| crystal | space group | theory | ΔE$_{f}$ [eV/atom] |
|---|---|---|---|
| cubic O$_{12}$Tl$_{5}$V$_{3}$ | Ia-3d | ML-r2SCAN+U | -1.69 |